Estimated by a model fitted to DFT

| crystal | symmetry | case | functional | remark | energy of the -2/-3 transition above the valence band top [eV] |
|---|---|---|---|---|---|
| HfZrO4 | Pc | substitutional Fe on the Hf sublattice next to P on the O site, an ordered alloy | ML-HSE06 | shallow levels aren't counted | 3.63 |